AgTa2Te4Se8 (space group I4/mmm, #139) by ML-r2SCAN+rVV10 → colour CIELAB (L*) 73.5
Ni2Ir (space group Cmcm, #63) by ML-DFT-r2SCAN → sunlight absorbed by an opaque piece 26.1 %
PdCs2F4 (space group P4/mmm, #123) by ML-r2SCAN+rVV10 shifted to the HSE06 gap → refractive index at 589 nm (across c) 1.55
Fm-3m Pb(100) on Ima2 Ca2Al2O5(010) by ML-r2SCAN+rVV10 → interface dipole 0.31 eV
SiIr2Se6 (space group R3, #146) by ML-r2SCAN+rVV10 shifted to the HSE06 gap → refractive index at 589 nm (across c) 3.97
CsGeS3 (space group P-1), at 300 K by ML-r2SCAN+rVV10 → four phonon percent of heat carrying phonons scattering 15.2
Na5SbO4F2 (space group Amm2, #38) by ML-DFT-r2SCAN → cohesive energy 3.89 eV/atom
La2B7PdPt21Pb2 (space group P3m1) by ML-DFT-r2SCAN → transverse sound speed 1.77 km/s
CaHf6 (space group P2/m, #10) by ML-DFT-r2SCAN → lowest plasmon 14.9 eV
cubic YbPd(110) on LiGaSe2(101) (I-42d) by ML-r2SCAN+rVV10 with HSE06 band edges (remark: this method failed a lab check) → hole barrier 2.31 eV
ZnAgPd2RuAu4 (space group P4mm) by ML-DFT-r2SCAN → interband ε2 (0.5 eV) 98
Sr3InBi3Pd6Pt (space group I-4m2) by ML-r2SCAN+rVV10 → states at Fermi level with spin-orbit coupling 0.488 per eV per atom